Estimated by a model fitted to DFT

With surrogate hybrid DFT (HSE06), we obtain for Sc on Hf's site next to interstitial N in monoclinic HfO2 [P21/c] an association energy for (Sc_{Hf}-N_{i})[+2] formed from Sc_{Hf}[−1] + N_{i}[+3] (energy cost of separating the pair) of 1.4 eV.